Task: estimate the ML-r2SCAN+rVV10 result for CdSb2F12 [P-1].
Answer: valence-band hole effective mass 19 m₀

Task: estimate the ML-r²SCAN result for SnInSbO6 [P42nm].
Answer: valence-band hole effective mass 1.8 m₀

Task: estimate the ML-r2SCAN+rVV10 result for barium chlorofluoride [P4/nmm].
Answer: valence-band hole effective mass 3.2 m₀

Q: What does ML-r2SCAN+rVV10 give for Zr2H11N9O8 [Cc]?
A: The valence-band hole effective mass is 13 m₀.

Q: What does ML-r2SCAN+rVV10 give for CaS2 [C2/c]?
A: The valence-band hole effective mass is 1.0 m₀.

Task: estimate the ML-r2SCAN+rVV10 result for Bi2Ba2S5 [C2/m].
Answer: valence-band hole effective mass 0.8 m₀

Task: estimate the ML-r2SCAN+rVV10 result for C11H11N3O2S [P-1].
Answer: valence-band hole effective mass 9 m₀

Q: What does ML-r2SCAN+rVV10 give for Se11H11N3O [P21]?
A: The valence-band hole effective mass is 4 m₀.